These calculated values have been blurred a little, so none is exact

According to approximate HSE06, the first-neighbour pair formed by the H interstitial and Ag at a site normally held by Zn in zinc-blende ZnS (F-43m) has a charge-conserving binding energy for Ag_Zn(-1) + H_i(+1) → Ag_Zn–H_i(0) of 1.22 eV.
At the approximate HSE06 level, Ga occupying one Al site and one Y atom in place of a host Al atom on neighbouring sites in wurtzite AlN shows a binding energy (positive if they attract) (between neutral defects) of -0.55 eV.
According to approximate HSE06, S occupying one As site and the H interstitial side by side in zinc-blende GaAs (F-43m) has a binding energy (positive if they attract) (between neutral defects) of 2.05 eV.
At the approximate HSE06 level, Sn on In's site next to Ti on In's site in bixbyite In2O3 shows a binding energy (positive if they attract) (between neutral defects) of -0.46 eV.
At the approximate HSE06 level, Ga in place of one Si atom beside a B_Si substitution in α-quartz SiO2 (P3221) shows a binding energy (attraction positive) for B_Si(-1) + Ga_Si(-1) → B_Si–Ga_Si(-2) of -1.08 eV.
At the approximate HSE06 level, Ca on Al's site next to a vacancy of O in α-Al2O3 (R-3c) shows an association energy for Ca_Al(-1) + v_O(+1) → Ca_Al–v_O(0) of 2 eV.
At the approximate HSE06 level, Al on Ga's site next to Mn on Ga's site in wurtzite GaN (P63mc) shows a binding energy (positive if they attract) (Al_Ga(0) + Mn_Ga(-1) → Al_Ga–Mn_Ga(-1)) of 0.29 eV.
At the approximate HSE06 level, Ca at an Y site paired with Zr on the Y site in bixbyite Y2O3 shows a charge-neutral pair binding energy of 4.92 eV.